Compound & Space group & Functional & Result \\
\hline
Tl2Pt(CN)4 & P21/c & ML-r2SCAN meta-GGA & hole mass 1.78 m_e \\
CuPN$_2$ & #119 & ML-r²SCAN+rVV10, averaged at 300 K & average hole effective mass 1.26 m_e \\
Sr2Li3PaW2N8 & Cmc21 & ML-r²SCAN+rVV10 & hole mass 2.41 m_e \\
Tl5Ag6Br6Cl5 & Iba2 & ML-r²SCAN+rVV10 & hole mass 1.21 m_e \\
Cs$_3$RbSr$_2$O$_4$ & #166 & ML-r²SCAN+rVV10 & hole mass 3.03 m_e \\
InAuAl$_2$O$_6$ & #15 & ML-r2SCAN meta-GGA & hole mass 2.89 m_e \\
CdGa$_2$SiAs$_4$ & #82 & ML-r²SCAN+rVV10 & hole mass 0.36 m_e \\
SrMn$_3$(Ta$_2$O$_7$)$_2$ & #14 & ML-r²SCAN+U & hole mass 12.0 m_e \\
SrCaCl$_4$ & #88 & ML-r²SCAN+rVV10 & hole mass 3.5 m_e \\
LiY(NH$_2$)$_4$ & #9 & ML-r2SCAN meta-GGA & hole mass 5.5 m_e \\
Al$_7$O$_2$F$_{17}$ & #15 & ML-r2SCAN meta-GGA & hole mass 13.2 m_e \\
RbTbP$_4$O$_{12}$ & #14 & ML-r²SCAN+rVV10, averaged at 300 K & average hole effective mass 19.4 m_e \\
Cs$_2$PbZnO$_4$ & #82 & ML-r2SCAN meta-GGA & hole mass 2.74 m_e \\
Li2ZrO3 & C2/c & ML-r2SCAN meta-GGA & hole mass 2.14 m_e \\
Sr11Nb4CO23 & C2 & ML-r2SCAN meta-GGA & hole mass 11.6 m_e \\
IrGeTaO$_6$ & #102 & ML-r2SCAN meta-GGA & hole mass 3.8 m_e \\